Output of a DFT surrogate for known or invented materials (not simulated directly)

When K$_4$Al$_3$Si$_3$O$_{12}$Cl sodalite (at T = 300 K) is calculated with ML-r2SCAN, the isotopically pure lattice thermal conductivity is 2.46 W/(m K).
When Sr$_3$SeF$_3$ (space group R$\bar{3}$, #148) (at T = 300 K) is calculated with ML-r2SCAN+rVV10, the isotopically pure lattice thermal conductivity is 3.5 W/(m K).
We ran ML-r2SCAN+rVV10 on Ba$_2$ZnSbN (space group P2$_1$/m, #11) (at T = 300 K) and found that its isotopically pure lattice thermal conductivity is 2.33 W/(m K).
We ran ML-r2SCAN on MgSi$_4$C$_4$O (space group P3m1, #156) and found that its mean lattice thermal conductivity with one isotope of each element at 300 K by the Boltzmann equation in r2SCAN is 118 W/(m K).
We ran ML-r2SCAN+U on ZnCrW$_2$O$_8$ (space group C2/c, #15) (at T = 300 K) and found that its isotopically pure lattice thermal conductivity is 4.7 W/(m K).
When InCuHfS$_3$ (space group Pnma, #62) is calculated with ML-r2SCAN, the mean lattice thermal conductivity with one isotope of each element at 300 K by the Boltzmann equation in r2SCAN is 0.92 W/(m K).
We ran ML-r2SCAN+rVV10 on KLiMnS$_2$ (space group I$\bar{4}$m2, #119) and found that its mean lattice thermal conductivity with one isotope of each element at 300 K by the Boltzmann equation in r2SCAN is 2.76 W/(m K).
When Li3La3Se2O12 (space group Ia-3d) (temperature: 300) is calculated with ML-r2SCAN, the mean lattice thermal conductivity with one isotope of each element at 300 K by the Boltzmann equation in r2SCAN is 6.3 W/(m K).
We ran ML-r2SCAN+U on Hf$_2$Mg$_9$V$_6$Zn$_9$O$_{28}$ (space group Cmce, #64) (at T = 300 K) and found that its isotopically pure lattice thermal conductivity is 10.7 W/(m K).
When GaAl$_3$N$_4$ (space group Pm, #6) is calculated with ML-r2SCAN, the mean lattice thermal conductivity with one isotope of each element at 300 K by the Boltzmann equation in r2SCAN is 148 W/(m K).
We ran ML-r2SCAN on BeHgSi$_2$P$_4$ (space group I$\bar{4}$, #82) (at T = 300 K) and found that its isotopically pure lattice thermal conductivity is 12.6 W/(m K).
When TlAs3O8 (space group Cm) (at 300 K) is calculated with ML-r2SCAN+U, the isotopically pure lattice thermal conductivity is 1.03 W/(m K).
We ran ML-r2SCAN on Hf$_6$GePbO$_{16}$ (space group P$\bar{4}$3m, #215) and found that its mean lattice thermal conductivity with one isotope of each element at 300 K by the Boltzmann equation in r2SCAN is 3.16 W/(m K).
We ran ML-r2SCAN on Sr$_2$TeO$_5$ (space group C2/c, #15) (at T = 300 K) and found that its isotopically pure lattice thermal conductivity is 2.59 W/(m K).
When Ca$_2$ScInTeS$_4$ (space group P2$_1$/c, #14) is calculated with ML-r2SCAN+rVV10, the mean lattice thermal conductivity with one isotope of each element at 300 K by the Boltzmann equation in r2SCAN is 1.76 W/(m K).
When Rb$_2$CeSc$_2$S$_6$ (space group P$\bar{1}$, #2) (at T = 300 K) is calculated with ML-r2SCAN+rVV10, the isotopically pure lattice thermal conductivity is 1.94 W/(m K).